Estimated by a model fitted to DFT

* film of Cu₃Sn (100) [Pmmn] on SrTl (111) [Pm3̄m]: surrogate r²SCAN+rVV10 work of separation per unit area 1.68 J/m2
* Zn(0001) on LiYF4(112) (scheelite structure): surrogate r²SCAN+rVV10 (remark: this method failed a lab check: a work of adhesion's change between two substrates) interface separation energy 0.27 J/m2
* film of Hf₂S (101̄0) [P6₃/mmc] on V (100) [Im3̄m]: surrogate r²SCAN+rVV10 work of separation per unit area 3.2 J/m2
* P42/mnm MoO2(100) on P212121 BaGeO3(001): surrogate r²SCAN+rVV10 (remark: this method failed a lab check: work of separation) work of separation per unit area 0.5 J/m2
* film of Ac (111) [Fm3̄m] on TbHg (100) [Pm3̄m]: surrogate r²SCAN+rVV10 work of separation per unit area 2.06 J/m2
* film of SrSn (111) [Cmcm] on Ni₂Si (100) [Pnma]: surrogate r²SCAN+rVV10 work of separation per unit area 2.2 J/m2
* film of TaMoN (001) [P4/nmm] on Li (100) [Im3̄m]: surrogate r²SCAN+rVV10 work of separation per unit area 1.55 J/m2
* film of Cd (101̄1) [P6₃/mmc] on Co₂MnSi (110) [Fm3̄m]: surrogate r²SCAN+rVV10 work of separation per unit area 2.23 J/m2
* film of SrAg₅ (101̄0) [P6/mmm] on C (0001) [P6₃/mmc]: surrogate r²SCAN+rVV10 work of separation per unit area 0.63 J/m2
* film of CuAu (001) [P4/mmm] on W₂B (001) [I4/mcm]: surrogate r²SCAN+rVV10 work of separation per unit area 4.85 J/m2
* film of RbSmO₂ (101̄4) [R3̄m] on Cu₂SiSe₃ (010) [Cc]: surrogate r²SCAN+rVV10 work of separation per unit area 0.81 J/m2
* film of LiPb (112̄0) [R3̄m] on Ti (101̄0) [P6₃/mmc]: surrogate r²SCAN+rVV10 work of separation per unit area 2.16 J/m2
* film of Ta (110) [Im3̄m] on SrZrO₃ (001) [Pnma]: surrogate r²SCAN+rVV10 (remark: this method failed a lab check: work of separation) work of separation per unit area 2.28 J/m2
* film of CaCd₂P₂ (101̄1) [P3̄m1] on CaSnO₃ (011̄2) [R3̄]: surrogate r²SCAN+rVV10 work of separation per unit area 0.99 J/m2
* film of FeSn (0001) [P6/mmm] on ScRh₃ (111) [Pm3̄m]: surrogate r²SCAN+rVV10 work of separation per unit area 4.17 J/m2
* film of WP₂ (010) [Cmc2₁] on AlGaN₂ (010) [Pmc2₁] [wurtzite (10-10)]: surrogate r²SCAN+rVV10 (remark: this method failed a lab check: work of separation) work of separation per unit area 2.26 J/m2
* Pnma Sr2Ge(100) on Pna21 MgSiN2(010): surrogate r²SCAN+rVV10 work of separation per unit area 1.12 J/m2
* TiN (001)/TiO2-ended cubic perovskite-structured BaTiO₃ (001): surrogate r²SCAN+rVV10 (remark: this method failed a lab check: a work of adhesion's change between two substrates) interface separation energy 1.8 J/m2
* W (110)/delafossite-structured PdCoO₂ (011̄2): surrogate r²SCAN+rVV10 (remark: this method has passed no lab check, and failed one on pairs that react) interface separation energy 3.6 J/m2
* Pm-3m NbIr3(111) on P42/m La2Pd2O5(110): surrogate r²SCAN+rVV10 (remark: this method failed a lab check: work of separation) work of separation per unit area 2.07 J/m2
* film of Mg (101̄0) [P6₃/mmc] on Zn₂SnO₄ (101) [Imma] [spinel (111)]: surrogate r²SCAN+rVV10 (remark: this method failed a lab check: work of separation) work of separation per unit area 2.05 J/m2
* film of KGa₃ (112) [I4̄m2] on NaRhO₂ (101̄4) [R3̄m]: surrogate r²SCAN+rVV10 work of separation per unit area 1.43 J/m2
* film of NiSb (101̄1) [P6₃/mmc] on Pd₂Si (0001) [P6̄2m]: surrogate r²SCAN+rVV10 work of separation per unit area 2.65 J/m2
* CuZn (110)/ζ-Fe2N-structured V₂C (111): surrogate r²SCAN+rVV10 (remark: this method has passed no lab check, and failed one on pairs that react) interface separation energy 3.07 J/m2